Al<sub>0.43</sub>Y<sub>0.38</sub>Si<sub>0.19</sub>O<sub>1.6</sub> glass by ML-r2SCAN (remark: a learned potential made the glass) => formation energy -3.4 eV/atom